Learned estimates of DFT results:

FeTlLiKF₆ [F4̄3m] by ML-r2SCAN+U → electron effective mass m* 20.4 mₑ
ScAgBaTe₃ [P2₁/m] by ML-r2SCAN+rVV10 → electron effective mass m* 0.49 mₑ
Ge₂Cr₂O₇ [C2/c] by ML-r2SCAN+U → electron effective mass m* 2.67 mₑ
Nb₂Mn₃O₈ [C2/m] by ML-r2SCAN+U → electron effective mass m* 3.0 mₑ
ordered Cs₀.₅K₀.₅NaS [P4mm] by ML-r2SCAN+rVV10 → electron effective mass m* 0.32 mₑ
TaSnBi₃O₉ [P2₁] by ML-r²SCAN → electron effective mass m* 0.95 mₑ
C₈H₆ClNO₄ [P1̄] by ML-r2SCAN+rVV10 → electron effective mass m* 6.7 mₑ
RuZn₂Cl₆ [C2/m] by ML-r2SCAN+rVV10 → electron effective mass m* 1.98 mₑ
TiWO₅ [C2/c] by ML-r²SCAN → electron effective mass m* 0.94 mₑ
FeYO₂F₂ [Pmm2] by ML-r2SCAN+rVV10 → electron effective mass m* 15.1 mₑ
Ge₃Mn₅Co₂O₁₆ [P3̄m1] by ML-r2SCAN+U → electron effective mass m* 1.48 mₑ
ordered Cs₀.₅K₀.₅GaO₂ [Pbca] by ML-r2SCAN+rVV10 → electron effective mass m* 0.37 mₑ